A fitted model's guesses for possibly hypothetical materials:

formula & space group & system & theory & remark & result \\
\hline
monoclinic HfTe$_{3}$(001)/tetragonal PrOBr(001) interface & - & - & ML-r2SCAN+rVV10 with HSE06 band edges & this method failed a lab check; 4f levels left out & n-type Schottky barrier height 2.76 eV \\
In$_{0.5}$Al$_{0.5}$As/Al$_{0.75}$Ga$_{0.25}$As$_{0.5}$Sb$_{0.5}$ interface grown on InP(001) & - & - & ML-HSE06 + SOC & this method failed a lab check & VBM of In$_{0.5}$Al$_{0.5}$As relative to Al$_{0.75}$Ga$_{0.25}$As$_{0.5}$Sb$_{0.5}$ -0.36 eV \\
Fm-3m Ag(111) on I23 Bi12SiO20(110) & - & - & ML-r2SCAN+rVV10 with HSE06 band edges & this method failed a lab check & n-type Schottky barrier height 1.09 eV \\
W$_{3}$Pd in contact with a-HfO$_{2}$ & - & - & ML-DFT (r2SCAN) & a learned potential made the glass & unrelaxed work of adhesion 2.26 J m⁻² \\
HoZn2Si & Pnma & (210) surface & ML-RPBE & - & DFT-RPBE adsorption energy E$_{ads}$ of S -1.86 eV \\
β-W & - & dilute-limit Sn incorporation & ML-DFT (r2SCAN) & - & solution enthalpy referenced to the pure solute element 1.64 eV \\
B3 Cs1 Mg4 O9 & P2/c & neutral O vacancy defect (Vac$_{O}$), oxygen chemical potential at its upper limit & ML-DFT (r2SCAN) & - & ΔE$_{f}$ 6.39 eV \\
amorphous indium silicon zinc oxide (In$_{0.79}$Si$_{0.12}$Zn$_{0.09}$O$_{1.515}$) & - & - & ML-r2SCAN+rVV10 & a learned potential made the glass & E 102 GPa \\
Cu3 O5 Sr2 & Cmmm & - & ML-DFT (r2SCAN) & - & α$_{V}$/3 at 300 K 12.1 ×10⁻⁶ K⁻¹ \\
Mn10 Pb5 Se6 Te9 & C2 & (001) face & ML-r2SCAN+rVV10 & - & VBM depth below vacuum 4.86 eV \\
Au7 Pd2 Sc1 & I4/mmm & - & ML-DFT (r2SCAN) & - & modulus of rigidity (G) 30.8 GPa \\
amorphous S30As11Se59 & - & - & ML-r2SCAN with HSE06's shift & a learned potential made the glass; this method failed a lab check & estimated Tauc gap energy E$_{T}$ 1.71 eV \\
Al3 Hf5 W1 & P6$_{3}$/mcm & (11$\bar{2}$1) face & ML-DFT (r2SCAN) & - & surface energy σ 2.15 J m⁻² \\
P5 Sr1 & P2$_{1}$ & - & ML-DFT (r2SCAN) & - & α$_{V}$/3 at 300 K 12.6 ×10⁻⁶ K⁻¹ \\
Ge2 Mg1 Mn2 Zr1 & P4mm & - & ML-DFT (r2SCAN) & - & room-temperature resistivity 82 μΩ cm \\
NbB2 on 4H-SiC(000-1) & - & - & ML-DFT (r2SCAN) & - & specific interface energy γ$_{i}$ 1.33 J m⁻² \\
Ag6 Br16 Ir1 Os1 & R$\bar{3}$m & - & ML-r2SCAN+rVV10 & - & ΔH$_{f}$ -0.36 eV atom⁻¹ \\
Br2 Hf2 Te1 & P6$_{3}$/mmc & (0001) face & ML-r2SCAN+D4 & - & workfunction 3.09 eV \\
MnIn4PbS8 & R3m & - & ML-DFT (r2SCAN) & without LO-TO splitting & highest Γ-point phonon frequency 331 cm⁻¹ \\
CoSiBiRhPb4 & P2/m & (100) surface & an ML model of the study of adsorption in HSE06+D4 (starting from r2SCAN's structures) & - & H adsorption energy (HSE06+D4) 0.05 eV \\
amorphous SiO2/HfO2 with an oxide layer of Ta, at 3.6×10¹⁴ cations/cm² & - & - & ML-DFT (r2SCAN) & a learned potential made the glass; this method failed a lab check; the HfO2 is largely crystalline & shift in threshold voltage -0.220 V \\
Mn1 Rh5 & Amm2 & - & ML-r2SCAN, quasi-harmonic to first order & - & mean linear thermal expansion coefficient at 300 K from r2SCAN 9.5 ×10⁻⁶ K⁻¹ \\
Be1 Ga1 Ge1 In2 N5 & C222$_{1}$ & - & ML-DFT (r2SCAN) & - & modulus of rigidity (G) 89 GPa \\
KHSeO3 & P-1 & at 300 K & ML-DFT (r2SCAN) & - & monoisotopic lattice thermal conductivity 1.18 W/mK \\